Estimates from a network trained on simulations for real and hypothetical materials (not first-principles results)

Calculations on Fe7CuAs4O18 [P321] with ML-r2SCAN+U yield a FM stabilisation energy against the most favourable competing order of -90 meV per magnetic atom.
Calculations on Ba₇La₁₆Ni₄Pt₄SnO₄₀ [#1] with ML-r2SCAN+U yield a FM stabilisation energy against the most favourable competing order of -2 meV per magnetic atom.
Calculations on K2NiCrF7 [P1] with ML-r2SCAN+U yield a FM stabilisation energy against the most favourable competing order of -11 meV per magnetic atom.
With ML-r2SCAN+U, we obtain for Y₂Al₃FeSe₉ [#12] a FM stabilisation energy against the most favourable competing order of -31 meV per magnetic atom.
With ML-r2SCAN+U, we obtain for Hf₇MnTe₁₆O₄₀ [#67] a FM stabilisation energy against the most favourable competing order of 1 meV per magnetic atom.
Calculations on Gd₃BeO₆ [#2] with ML-r2SCAN+rVV10 yield a FM stabilisation energy against the most favourable competing order of -1 meV per magnetic atom.
Calculations on Li₂CaMn₂GeV₂O₁₂ [#142] with ML-r²SCAN yield a FM stabilisation energy against the most favourable competing order of -14 meV per magnetic atom.
With ML-r²SCAN, we obtain for NpFe6Cr5 [Cmmm] a FM stabilisation energy against the most favourable competing order of -106 meV per magnetic atom.
With ML-r²SCAN, we obtain for Ba₄CoMnN₄ [#176] a FM stabilisation energy against the most favourable competing order of -46 meV per magnetic atom.
Calculations on Cs₁₂MnMo₃F₂₈ [#71] with ML-r²SCAN yield a FM stabilisation energy against the most favourable competing order of -2 meV per magnetic atom.
With ML-r²SCAN, we obtain for Ba₂TaTiFe₈ [#1] a FM stabilisation energy against the most favourable competing order of 4 meV per magnetic atom.
With ML-r2SCAN+U, we obtain for TaMnSnBiF6 [R-3] a FM stabilisation energy against the most favourable competing order of -3 meV per magnetic atom.
Calculations on ScNb2VC3N [Immm] with ML-r²SCAN yield a FM stabilisation energy against the most favourable competing order of -19 meV per magnetic atom.
Calculations on Li₂Mn₂ZrRhSb₂ [#115] with ML-r²SCAN yield a FM stabilisation energy against the most favourable competing order of -42 meV per magnetic atom.
With ML-r²SCAN, we obtain for FePdCu₂ [#216] a FM stabilisation energy against the most favourable competing order of 22 meV per magnetic atom.
With ML-HSE, we obtain for Ca₄Mn₃Nb₆Zn₂O₂₄ [#2] a FM stabilisation energy against the most favourable competing order of -4 meV per magnetic atom.